Surrogate-model predictions

Calculations on V_Si-mediated Ni_Si diffusion in Si (neutral) with estimated HSE06 yield a migration barrier of 1.31 eV.
With ML-r2SCAN, we obtain for Zn migration by the vacancy mechanism in TaC (Fm-3m) (rock-salt, on Ta's site, paired with a vacancy of Ta) a migration barrier of 4.55 eV.
Calculations on Ge migration by the interstitial mechanism in Sc2O3 (Ia-3) (bixbyite, charge 0) with ML-predicted r2SCAN yield a migration barrier of 1.06 eV.
With ML-HSE06, we obtain for Al migration by the vacancy mechanism in ZrO2 (P21/c) (monoclinic, on Zr's site, paired with a vacancy of Zr, charge -5) a migration barrier of 2.25 eV.
With surrogate HSE06, we obtain for Ti diffusing interstitially in ZnTe (+3 charge state) a migration barrier of 1.43 eV.
Calculations on F diffusing interstitially in rutile TiO₂ (P4₂/mnm) (-1 charge state) with ML-estimated r2SCAN yield a migration barrier of 0.57 eV.
Calculations on V_Au-mediated Pd_Au diffusion in Au with ML-predicted r2SCAN yield a migration barrier of 0.97 eV.
Calculations on Re diffusing interstitially in zircon-type HfSiO₄ (I4₁/amd) (+3 charge state) with ML-r2SCAN yield a migration barrier of 1.37 eV.
With ML-r2SCAN, we obtain for In diffusing interstitially in 3C-SiC (F4̄3m) (+1 charge state) a migration barrier of 2.2 eV.
Calculations on Co diffusing interstitially in hexagonal BN (P6₃/mmc) (-1 charge state) with surrogate HSE06 yield a migration barrier of 0.33 eV.
Calculations on V_Zn-mediated As_Zn diffusion in ZnO (-1 charge state) with ML-predicted r2SCAN yield a migration barrier of 1.69 eV.
With ML-HSE06, we obtain for V_As-mediated F_As diffusion in AlAs (+3 charge state) a migration barrier of 2.43 eV.
Calculations on Fe migration by the vacancy mechanism in Al2O3 (C2/m) (θ-phase, on Al's site, paired with a vacancy of Al, charge -2) with ML-estimated HSE06 yield a migration barrier of 2.79 eV.
With ML-r2SCAN, we obtain for V_Ca-mediated Si_Ca diffusion in fluorite-type CaF₂ (Fm3̄m) (neutral) a migration barrier of 2.02 eV.
With surrogate r2SCAN, we obtain for Au diffusing interstitially in hexagonal La₂O₃ (P3̄m1) (+3 charge state) a migration barrier of 1.45 eV.
Calculations on V_Be-mediated As_Be diffusion in wurtzite BeO (P6₃mc) (-1 charge state) with ML-estimated HSE06 yield a migration barrier of 2.8 eV.